Estimates, from a fitted model

Columns: ML-estimated band-gap energy [electron volts]; ML-estimated shear modulus [GPa]
Ba₂YPtO₆ | 2.06, 74
NaSb₂S₁₀B₃ | 2.43, 12.1
Ba₀.₆Sr₀.₄Zr₂PbO₆ | 3.90, 77
B₀.₇Al₀.₃N | 5.97, 203
Cs4Al3Sn2Br17 | 3.62, 5.2
Ba₅S₃N₅Cl | 2.58, 17.3
DyVSiO₆ | 3.19, 61
AsDyS₄ | 2.38, 19.8